C2 La3 Se1 in No. 194 was studied in ML-DFT-r2SCAN, where its reflectance dip wavelength equals 499 nm.